Estimates from a network trained on simulations for real and hypothetical materials (not simulated directly):

We ran ML-r2SCAN on YHg3 [P63/mmc] and found that its ρ(300 K) is 27 uOhm cm.
We ran ML-PBEsol on BeAl2V16Co3Mo6 [P3m1] and found that its ρ(300 K) is 67 uOhm cm.
When InS [Fm-3m] is calculated with ML-r2SCAN, the ρ(300 K) is 38 uOhm cm.
When LaPd3 [Pm-3m] is calculated with ML-PBEsol, the ρ(300 K) is 7 uOhm cm.